Estimates, from a fitted model

For each compound: ML-estimated band gap [eV]; ML-estimated heat of formation [eV atom⁻¹]; ML-estimated Debye temperature [kelvins]; ML-estimated hardness [gigapascals]; ML-estimated average volume per atom [Å³]
Tl0.1Ag0.9Bi3S5 is 0.86, -0.30, 176, 1.02, 24.8
Cs2SnI5.88Br0.12 is 1.30, -1.1, 99.1, 0.65, 44.2
CoMgMnO4 is 1.67, -2.1, 578, 10.0, 10.24
Nd3WO7 is 2.45, -3.3, 388, 7.7, 14.08
C2/m Tl0.94Cu0.06Cr5S8 is 1.00, -0.9, 317, 4.40, 18.03
Y0.95Sc0.05N is 1.72, -2.0, 597, 15.4, 14.35
Al0.4Y0.6H3 is 3.40, -0.36, 580, 5.8, 9.07
Cs4ErGa3Sn6S20 is 2.76, -1.0, 203, 2.07, 28.0
HPb3IO3 is 2.89, -1.1, 143, 1.53, 21.1
Cs0.97K0.03AuBr3 is 1.49, -1.0, 114, 0.76, 34.8
Ba2P4S10Sn is 2.98, -0.9, 216, 1.68, 24.7
Rb3Nb5O14 is 3.47, -2.8, 383, 5.9, 15.31
GaBr0.27Sb0.73 is 1.01, -0.37, 216, 2.74, 27.9
KZnPSe4 is 2.54, -0.70, 178, 1.61, 28.0
Bi4HgO7 is 2.55, -1.1, 208, 3.11, 16.58
CsTa3S2O12 is 3.94, -2.4, 316, 5.6, 15.22
Ga2SnTe3 is 0.68, -0.43, 188, 1.52, 30.4
La3YSe6 is 1.41, -2.2, 238, 2.54, 26.9
Pb0.99Ag0.01Se is 0.24, -0.50, 163, 0.492, 28.7